Approximate values from a learned model for possibly hypothetical materials (not first-principles results):

Ga0.3125In0.6875As/In0.3125Al0.6875As0.5Sb0.5 heterojunction, strained to InAs (001) | ML-HSE06 with spin–orbit coupling (remark: this method failed a lab check) | E_v(In0.6875Ga0.3125As) - E_v(In0.3125Al0.6875As0.5Sb0.5): 0.0 eV
Sr7Rh(MoO3)6 [R-3] | ML-DFT (r2SCAN) | effective hole mass: 4 mₑ
(01-18)-oriented rhombohedral Cs2TcO3F3 surface [R3m, rhombohedral] | ML-DFT (r2SCAN) | surface formation energy: 0.2 J/m²
Ag [Fm-3m], dilute Co solute | ML-DFT (r2SCAN) | heat of solution ΔH_sol from the pure element: 1.2 eV